Estimates, from a fitted model

Columns: ML-estimated low-frequency dielectric constant; ML-estimated volume modulus [GPa]; ML-estimated formation enthalpy [eV/atom]; ML-estimated thermal conductivity [W/m·K]
In1.92Sc0.08O3 = 12.2 178 -1.98 8.1
Li1.2K0.8SO4 = 5.7 33.7 -2.15 1.64
Cl1 Cs3 O5 = 7.1 21.4 -1.28 0.67
Be6 La1 Sb5 = 19.4 69 -0.24 6.9
Ca1 N2 O8 Si2 = 5.5 53 -1.98 2.46
Nb2 O8 W1 = 38.3 115 -2.57 2.61
Ge0.8O2Si0.2 = 6.7 58 -2.20 6.4
KBC = 11.7 90 -0.14 27.0
SrZr0.61Ti0.39O3 = 77 153 -3.57 4.39
La0.2Lu0.8F3 = 10.5 101 -4.39 2.65
PbSn0.33Ti0.67O3 = 502 92 -2.22 1.67
DyTiTaGe0.1O5.9 = 31.6 165 -3.39 2.06
Pd1 S6 V2 = 18.6 47.0 -0.75 12.6
Sr2YNbPr0.008Ce0.008O6.032 = 29.0 140 -3.41 2.53
Al12 Ge1 O20 = 9.2 205 -3.34 8.7
rhombohedral Li1 Se3 V1 (space group R3c) = 17.2 37.4 -0.86 0.90
Ba1 O12 P4 Zn1 = 6.8 54 -2.61 1.82
Cr1 O4 Te1 = 11.2 116 -1.68 6.4
monoclinic Ca4 Ga3 Gd1 O10 (space group Cm) = 12.8 116 -2.97 2.44
Eu1 Nb1 O6 Ru1 = 27.1 157 -2.54 3.00
Ge3 O12 Tb4 = 10.7 125 -3.07 3.70
Mo3 O24 Re2 Sr8 = 14.6 75 -2.63 1.49
O3 Sm1 Yb1 = 21.9 153 -3.78 3.18
K12PrV7O25 = 8.5 35.1 -2.48 1.45